Estimated by a model fitted to DFT

c-In2O3, single W atom replacing In next to one Mo atom in place of a host In atom / surrogate HSE06 (remark: shallow levels aren't counted) / ε(+5/+4) above the valence band maximum 1.34 eV